Estimates, from a fitted model

For each compound: ML-estimated refractive index; ML-estimated Debye temperature θ_D [K]
RbCaCl<sub>3</sub>: 1.6, 230
GaO4SrY: 1.9, 474
Tl<sub>2</sub>ZnSe<sub>2</sub>O<sub>14</sub>H<sub>12</sub>: 1.6, 234
BaAl<sub>4</sub>O<sub>7</sub>: 1.7, 519
SrRh<sub>2</sub>H<sub>2</sub>O<sub>9</sub>: 2.2, 310
PtI<sub>2</sub>: 3.1, 120
Ca<sub>3</sub>MgGe<sub>2</sub>O<sub>8</sub>: 1.7, 509
Te<sub>5</sub>Bi<sub>3</sub>O<sub>14</sub>F: 2.2, 235
BeAlGeO<sub>4</sub>(OH): 1.7, 712
K<sub>2</sub>CsAlF<sub>6</sub>: 1.4, 298
Y<sub>8</sub>SO<sub>11</sub>: 2.0, 490
Sr<sub>2.25</sub>Ca<sub>0.75</sub>Fe<sub>2</sub>Ge<sub>3</sub>O<sub>12</sub>: 1.9, 463
InCl3: 1.8, 166
RbInSi<sub>3</sub>O<sub>8</sub>: 1.6, 445
CsY(WO<sub>4</sub>)<sub>2</sub>: 2.0, 299
Co3Hg2H12C3Br13: 1.9, 142